Surrogate-model predictions

At the ML-estimated HSE06 level, substitutional O on the Si sublattice beside substitutional Al on the Si sublattice in hafnon, HfSiO4 shows a defect-pair binding energy for Al_Si(-1) + O_Si(-1) → Al_Si–O_Si(-2) of 0.03 eV.